Estimated by a model fitted to DFT

ML-predicted HSE06 gives interstitial Cu next to interstitial Mn in monoclinic HfO2 (remark: shallow levels aren't counted) a thermodynamic charge transition level (+4/+3) from the valence band of 1.95 eV.